Estimated by a model fitted to DFT

We ran ML-predicted HSE06 on the Sr-on-Hf substitution paired with an interstitial Co atom at nearest-neighbour distance in monoclinic HfO2 [P21/c] and found that its E_B (neutral) is 5.78 eV.

We ran surrogate HSE06 on an interstitial Mn atom and Ca on the Sn sublattice on neighbouring sites in rutile SnO2 [P42/mnm] and found that its binding energy (positive if they attract) (between neutral defects) is 5.3 eV.

We ran ML-estimated HSE06 on the Na_Si-Co_i complex in zircon-type HfSiO4 (remark: shallow levels aren't counted) and found that its thermodynamic charge transition level (+1/0) from the valence band is 1.68 eV.

We ran ML-estimated r2SCAN on Al interstitial [-1] in BN [F-43m] (zinc-blende) and found that its migration enthalpy is 2.62 eV.

When In on Sc's site next to Zr on Sc's site in bixbyite Sc2O3 is calculated with surrogate HSE06 (remark: shallow levels aren't counted), the +1/-1 level relative to the VBM is 5.08 eV.

We ran ML-estimated r2SCAN on Te(As) diffusing via V(As), q = -4 in zinc-blende GaAs and found that its energy barrier for diffusion (excluding formation) is 3.27 eV.

We ran estimated HSE06 on the nearest-neighbour pair of La substituting for Ga and the P_N substitutional defect in wurtzite GaN and found that its binding energy (positive if they attract) (La_Ga(0) + P_N(0) → La_Ga–P_N(0)) is -0.38 eV.

When Be on the Zr site next to a V_Zr vacancy in zircon-type ZrSiO4 is calculated with ML-predicted HSE06 (remark: shallow levels aren't counted), the thermodynamic charge transition level (-1/-2) from the valence band is 1.76 eV.

We ran ML-estimated HSE06 on a complex of an Ag atom occupying an Al site and S at a N site in wurtzite AlN and found that its binding energy at E_F = mid-gap is 1.68 eV.

We ran ML-predicted HSE06 on interstitial copper beside a C_Al substitution in alpha-Al2O3 [R-3c] and found that its binding energy associated with C_Al(-1) + Cu_i(+1) → C_Al–Cu_i(0) is 2.8 eV.

When Ga on the P sublattice with the Si-on-In substitution as its nearest neighbour in zinc-blende InP is calculated with estimated HSE06 (remark: shallow levels aren't counted), the (0/-1) level measured from the valence band maximum is 0.85 eV.

We ran ML-HSE06 on the nearest-neighbour configuration of one Cd atom in place of a host Si atom and substitutional Na on the Si site in β-Si3N4 and found that its binding energy of the neutral pair is 1.42 eV.

We ran ML-estimated HSE06 on C on La's site next to Mn on La's site in hexagonal La2O3 (remark: shallow levels aren't counted) and found that its +1/0 level, VBM-referenced is 2.52 eV.

We ran surrogate HSE06 on Hf substituting for Al paired with a single Re atom replacing La at nearest-neighbour distance in rhombohedral LaAlO3 (remark: shallow levels aren't counted) and found that its ε(+4/+3) referenced to the valence band edge is 1.47 eV.

When N on C's site next to interstitial O in diamond is calculated with ML-predicted HSE06, the binding energy (positive if they attract) (N_C(-1) + O_i(0) → N_C–O_i(-1)) is 4.77 eV.

We ran estimated HSE06 on a complex of Fe at a W site and Mo substituting for W in 2H-WSe2 (remark: shallow levels aren't counted) and found that its 0/-2 level relative to the VBM is 1.1 eV.